These calculated values have been blurred a little, so none is exact.

Estimated migration energy in the (0 0 1) plane for Mo$_{i}$ diffusion in bulk 2H-WS$_2$ (1+ charge state, unpaired electrons: 5) (remark: r2SCAN's barrier changed by -0.10 eV from the smaller supercell to the larger, so it may not be converged in the cell's size) (approximate r2SCAN): about 0.3 eV.
Note on F$_{i}$ diffusion in α-quartz GeO$_2$ (1- charge state): migration energy barrier along the [0 0 1] direction with approximate HSE06 is about 0.26 eV.
For K migration by the interstitial mechanism in SnO2 (P42/mnm, rutile, charge +1), the migration energy barrier along the [0 0 1] direction at the approximate HSE06 level of theory is 0.33 eV.
Turning to K$_{i}$ diffusion in bulk 2H-WSe$_2$ (1+ charge state) (remark: r2SCAN's barrier changed by -0.31 eV from the smaller supercell to the larger, so it may not be converged in the cell's size), the approximate r2SCAN migration energy in the (0 0 1) plane amounts to about 1.3 eV.
